Learned estimates of DFT results for materials that may not exist (not simulated directly).

At the ML-r2SCAN+U level, MgMnV₂O₆ (space group No. 15) shows a hole mass of 6.5 m0.
According to ML-r2SCAN+rVV10, Eu₃Pb₁₅Se₂I₄₀ (space group No. 166) has a hole mass of 28.5 m0.
According to ML-r2SCAN+rVV10, Rb₂Li₂TiMo₄Se₆S₆ (space group No. 121) has a hole mass of 2.09 m0.
According to an ML model of a calculation of effective masses (r2SCAN on HSE06's structure, without spin-orbit coupling), Ag2BeSiSe4 (space group Pca21) has a mean hole effective mass m_h* of 0.99 m0.
According to ML-r2SCAN+rVV10, Ba₂CaS₃ (space group No. 15) has a hole mass of 1.10 m0.
According to ML-r2SCAN, averaged at 300 K, over all directions, ordered Mg₀.₈Cd₀.₂O (space group No. 12) has a mean hole effective mass m_h* of 1.60 m0.
According to ML-r2SCAN+rVV10, C₂₀H₁₉Cl (space group No. 7) has a hole mass of 7.5 m0.
At the ML-r2SCAN level, Ba₁₀MnZn₄Nb₅O₃₀ (space group No. 12) shows a hole mass of 2.46 m0.